Surrogate-model predictions

ML-predicted DFT-HSE06 gives a Cd-on-Hf substitution next to a Mg-on-Hf substitution in monoclinic HfO2 a binding energy (positive if they attract) (between neutral defects) of 0.95 eV. ML-predicted DFT-HSE06 predicts that Sb at a substitutional site next to Zn at a substitutional site in Si has a binding energy (positive if they attract) (Fermi level at the conduction band's bottom) of 1.2 eV.